ML-r2SCAN+U gives the (100) surface of MoO3 [Fd-3m] an ionization potential (IP) of 8.33 eV.
ML-r2SCAN predicts that the (103) facet of tetragonal Ca4Ti3O10 [#139] has an ionization potential (IP) of 5.90 eV.
ML-r2SCAN predicts that the (10-10) facet of hexagonal Sr4H6O [#186] has an ionization potential (IP) of 4.50 eV.
ML-r2SCAN+rVV10 predicts that the (0001) surface of Pb4Sc5In3S16 [R-3m] has an ionization potential (IP) of 6.06 eV.
ML-r2SCAN+rVV10 gives the (101) facet of monoclinic Ag2ZnSiSe4 [#7] an ionization potential (IP) of 5.74 eV.
ML-r2SCAN gives the (101) facet of orthorhombic K5GeAs3 [#62] an ionization potential (IP) of 2.31 eV.
ML-r2SCAN+rVV10 predicts that the (001) facet of monoclinic SrZn15S16 [#4] has an ionization potential (IP) of 5.92 eV.
ML-r2SCAN predicts that the (001) surface of Ca3Sc2N4 [C2/c] has an ionization potential (IP) of 2.71 eV.